Q: What does ML-r2SCAN with HSE06 band edges give for Pd5B2 on Si(111), with segregated P (remark: this method failed a lab check)?
A: The Schottky barrier Φ_n is 0.5 eV.

Task: estimate the ML-r2SCAN with HSE06 band edges result for a TiS/4H-SiC(0001) Schottky junction (remark: this method failed a lab check).
Answer: Schottky barrier Φ_n 0.6 eV

Q: What does ML-r2SCAN with HSE06 band edges give for NbIr3 on diamond(111) (remark: this method failed a lab check)?
A: The Schottky barrier Φ_n is 4.3 eV.

Task: estimate the ML-r2SCAN with HSE06 band edges result for a VNi3/Ge(100) Schottky junction (remark: this method failed a lab check).
Answer: Schottky barrier Φ_n 0.6 eV

Q: What does ML-r2SCAN with HSE06 band edges give for a VNi2/GaN(000-1) Schottky junction (remark: this method failed a lab check)?
A: The Schottky barrier Φ_n is 0.8 eV.

Task: estimate the ML-r2SCAN with HSE06 band edges result for a La2Ni3/O-terminated diamond(111) Schottky junction (remark: this method failed a lab check).
Answer: Schottky barrier Φ_n 4.2 eV

Q: What does ML-r2SCAN with HSE06 band edges give for an AuSn/Ga2AsP(110) Schottky junction (remark: this method failed a lab check)?
A: The Schottky barrier Φ_n is 1.2 eV.

Q: What does ML-r2SCAN with HSE06 band edges give for a Rh3Se8/diamond(100) Schottky junction (remark: this method failed a lab check)?
A: The Schottky barrier Φ_n is 4.0 eV.

Q: What does ML-r2SCAN with HSE06 band edges give for a HfRh3/O-terminated diamond(110) Schottky junction (remark: this method failed a lab check)?
A: The Schottky barrier Φ_n is 3.5 eV.

Task: estimate the ML-r2SCAN with HSE06 band edges result for a Ti2Cu3/4H-SiC(000-1) Schottky junction (remark: this method failed a lab check).
Answer: Schottky barrier Φ_n 1.2 eV

Task: estimate the ML-r2SCAN with HSE06 band edges result for Ti3Pt on InAlP2(001) (remark: this method failed a lab check).
Answer: Schottky barrier Φ_n 1.0 eV

Task: estimate the ML-r2SCAN with HSE06 band edges result for a NbH2/SiGe(100) Schottky junction (remark: this method failed a lab check).
Answer: Schottky barrier Φ_n 0.6 eV

Task: estimate the ML-r2SCAN with HSE06 band edges result for a La5Si3/6H-SiC(0001) Schottky junction (remark: this method failed a lab check).
Answer: Schottky barrier Φ_n 0.8 eV

Task: estimate the ML-r2SCAN with HSE06 band edges result for a Zr2Si/ZnO(10-10) Schottky junction (remark: this method failed a lab check).
Answer: Schottky barrier Φ_n -0.2 eV

Task: estimate the ML-r2SCAN with HSE06 band edges result for a MoRh3/diamond(100) Schottky junction (remark: this method failed a lab check).
Answer: Schottky barrier Φ_n 4.4 eV

Task: estimate the ML-r2SCAN with HSE06 band edges result for a La3Sn7/GaP(110) Schottky junction (remark: this method failed a lab check).
Answer: Schottky barrier Φ_n 1.3 eV

Q: What does ML-r2SCAN with HSE06 band edges give for a HfRh/ZnSe(001) Schottky junction (remark: this method failed a lab check)?
A: The Schottky barrier Φ_n is 0.9 eV.

Q: What does ML-r2SCAN with HSE06 band edges give for HfGe2 on 3C-SiC(001) (remark: this method failed a lab check)?
A: The Schottky barrier Φ_n is 0.4 eV.

Task: estimate the ML-r2SCAN with HSE06 band edges result for a ZrNi2Ga/ZnO(0001) Schottky junction (remark: this method failed a lab check).
Answer: Schottky barrier Φ_n -0.9 eV

Task: estimate the ML-r2SCAN with HSE06 band edges result for an Y3Ge5/AlGaN2(000-1) Schottky junction (remark: this method failed a lab check).
Answer: Schottky barrier Φ_n 1.8 eV

Q: What does ML-r2SCAN with HSE06 band edges give for Pd3P on AlAs(110) (remark: this method failed a lab check)?
A: The Schottky barrier Φ_n is 0.9 eV.

Task: estimate the ML-r2SCAN with HSE06 band edges result for a ScIn3/Si(110) Schottky junction (remark: this method failed a lab check).
Answer: Schottky barrier Φ_n 0.4 eV

Task: estimate the ML-r2SCAN with HSE06 band edges result for ErPt3 on Ge(110) (remark: this method failed a lab check; 4f levels left out).
Answer: Schottky barrier Φ_n 0.6 eV

Q: What does ML-r2SCAN with HSE06 band edges give for a Pd3B/AlGaN2(10-10) Schottky junction (remark: this method failed a lab check)?
A: The Schottky barrier Φ_n is 1.9 eV.

Q: What does ML-r2SCAN with HSE06 band edges give for a HfSi/AlN(000-1) Schottky junction (remark: this method failed a lab check)?
A: The Schottky barrier Φ_n is 2.2 eV.

Q: What does ML-r2SCAN with HSE06 band edges give for PdSi on GaN(000-1) (remark: this method failed a lab check)?
A: The Schottky barrier Φ_n is 0.8 eV.

Task: estimate the ML-r2SCAN with HSE06 band edges result for Zr2Rh on O-terminated diamond(001) (remark: this method failed a lab check).
Answer: Schottky barrier Φ_n 3.3 eV

Task: estimate the ML-r2SCAN with HSE06 band edges result for a Mg2La/GaP(100) Schottky junction (remark: this method failed a lab check).
Answer: Schottky barrier Φ_n 0.9 eV

Q: What does ML-r2SCAN with HSE06 band edges give for a Ti2Cu3/β-Ga2O3(001) Schottky junction (remark: this method failed a lab check)?
A: The Schottky barrier Φ_n is 0.0 eV.

Task: estimate the ML-r2SCAN with HSE06 band edges result for a Zr2Ga/Ge(111) Schottky junction (remark: this method failed a lab check).
Answer: Schottky barrier Φ_n 0.5 eV

Task: estimate the ML-r2SCAN with HSE06 band edges result for a NbB2/Si(100) Schottky junction, with interfacial Ba (remark: this method failed a lab check).
Answer: Schottky barrier Φ_n 0.3 eV

Q: What does ML-r2SCAN with HSE06 band edges give for a Ta5B6/AlN(0001) Schottky junction (remark: this method failed a lab check)?
A: The Schottky barrier Φ_n is 2.8 eV.